{"compound": "Y₆HfS₈", "space_group": "Fm-3m", "method": "ML-r2SCAN", "reflectance at a wavelength of 450 nm [%]": 13.4}
{"compound": "Zr₅Mn₆Cu", "space_group": "Immm", "method": "ML-r2SCAN", "reflectance at a wavelength of 450 nm [%]": 47.8}
{"compound": "Ti₂Rh₉Bi", "space_group": "P4/mmm", "method": "ML-r2SCAN", "reflectance at a wavelength of 450 nm [%]": 67.4}
{"compound": "Pt2TiGe", "space_group": "P63/mmc", "method": "ML-r2SCAN", "reflectance at a wavelength of 450 nm [%]": 54.5}
{"compound": "Zr2InSnP4", "space_group": "P4/mmm", "method": "ML-r2SCAN", "reflectance at a wavelength of 450 nm [%]": 50.9}
{"compound": "Au3Pd4Si", "space_group": "Cmmm", "method": "ML-r2SCAN", "reflectance at a wavelength of 450 nm [%]": 52.0}
{"compound": "HfCr₅", "space_group": "Immm", "method": "ML-r2SCAN", "reflectance at a wavelength of 450 nm [%]": 52.8}
{"compound": "TiCuGaAl", "space_group": "Pmmm", "method": "ML-r2SCAN", "reflectance at a wavelength of 450 nm [%]": 45.1}
{"compound": "La₂PtSe₄S₂", "space_group": "C2/m", "method": "ML-r²SCAN+rVV10", "reflectance at a wavelength of 450 nm [%]": 32.4}
{"compound": "K12Ag3Zn", "space_group": "P4/mmm", "method": "ML-r2SCAN", "reflectance at a wavelength of 450 nm [%]": 57.5}
{"compound": "Ba₃Au₃Ga₂", "space_group": "Cmcm", "method": "ML-r2SCAN", "reflectance at a wavelength of 450 nm [%]": 46.3}
{"compound": "Hf3Ta7Si3MoRh3", "space_group": "P31m", "method": "ML-r2SCAN", "reflectance at a wavelength of 450 nm [%]": 54.1}
{"compound": "Na₂SrSn₄", "space_group": "C2/c", "method": "ML-r2SCAN", "reflectance at a wavelength of 450 nm [%]": 55.4}
{"compound": "Ba₉La₂₇Zn₄Ga₁₂", "space_group": "P-1", "method": "ML-r2SCAN", "reflectance at a wavelength of 450 nm [%]": 58.2}
{"compound": "KMn₄O₁₀", "space_group": "Cmcm", "method": "ML-r²SCAN+U", "reflectance at a wavelength of 450 nm [%]": 23.7}
{"compound": "SrCa3RhC", "space_group": "P4mm", "method": "ML-r2SCAN", "reflectance at a wavelength of 450 nm [%]": 40.2}
{"compound": "LiCa₂CuSi₄", "space_group": "Pnma", "method": "ML-r2SCAN", "reflectance at a wavelength of 450 nm [%]": 43.4}
{"compound": "YAg₃Al₂", "space_group": "C2/m", "method": "ML-r2SCAN", "reflectance at a wavelength of 450 nm [%]": 50.2}
{"compound": "La₂Cu₃PdSn₄", "space_group": "P-4m2", "method": "ML-r2SCAN", "reflectance at a wavelength of 450 nm [%]": 48.1}
{"compound": "Ca₂MgGa₂CuAg₂", "space_group": "P-1", "method": "ML-r2SCAN", "reflectance at a wavelength of 450 nm [%]": 59.0}
{"compound": "La₂PtGe₂", "space_group": "C2/m", "method": "ML-r2SCAN", "reflectance at a wavelength of 450 nm [%]": 43.7}
{"compound": "NiMn4AlP", "space_group": "P4/mmm", "method": "ML-r2SCAN", "reflectance at a wavelength of 450 nm [%]": 49.0}
{"compound": "TaNiSi₂", "space_group": "Pnma", "method": "ML-r2SCAN", "reflectance at a wavelength of 450 nm [%]": 47.4}
{"compound": "Mg3Ta3AlTlN2", "space_group": "P4mm", "method": "ML-r2SCAN", "reflectance at a wavelength of 450 nm [%]": 50.5}